{"compound": "ZnBa₄", "space_group": "Pmmm, No. 47", "method": "ML-r2SCAN+rVV10", "plasma frequency [eV]": 1.77}
{"compound": "β-Al0.5Ga1.5O3/β-Al0.5In0.5GaO3 on β-Al0.5Ga1.5O3(001)", "method": "an ML model of a dielectric-dependent hybrid + spin-orbit coupling", "remark": "this method failed a lab check", "hole barrier from the first layer into the second [eV]": -0.27}
{"compound": "SrSc2O2", "space_group": "I4/mmm", "system": "(103) surface", "method": "ML-r2SCAN+rVV10", "work function [eV]": 2.95}
{"compound": "Nb₈PbO₂₁", "space_group": "P2/c, No. 13", "system": "(11-1) slab", "method": "ML-r²SCAN", "ionization energy [eV]": 7.11}
{"compound": "Cmce BaB2Se6(001) on F-43m YNiBi(110)", "method": "ML-r2SCAN+rVV10", "remark": "this method failed a lab check", "work of separation [J/m²]": 1.13}
{"compound": "amorphous Si69Cr31 oxynitride with 14% N", "method": "ML-r²SCAN", "remark": "a learned potential made the glass", "predicted gap with tail states [eV]": 2.55}
{"compound": "NiMn₃Mo₆B₂", "space_group": "R32, No. 155", "system": "neutral B vacancy, B-rich chemical potentials", "method": "ML-r²SCAN", "formation energy [eV]": 2.30}
{"compound": "Ag₆Sc₂Er₃Li₉Cl₃₀", "space_group": "P1, No. 1", "method": "ML-r2SCAN+rVV10", "static dielectric constant": 8.1}
{"compound": "Lu4MgInBi8", "space_group": "Pm-3m", "method": "ML-r2SCAN+rVV10", "formation energy [eV/atom]": -0.43}
{"compound": "Ga₂NaCsI₈", "space_group": "R-3, No. 148", "method": "ML-r2SCAN+rVV10", "hole mass [m_e]": 3.6}
{"compound": "Mn₃GeP₄", "space_group": "Cm, No. 8", "system": "(010) slab", "method": "ML-r2SCAN+D4", "work function [eV]": 4.77}
{"compound": "MgTe", "space_group": "F-43m", "system": "(100) surface, from the bulk band edges", "method": "ML-r²SCAN", "ionization energy [eV]": 6.95}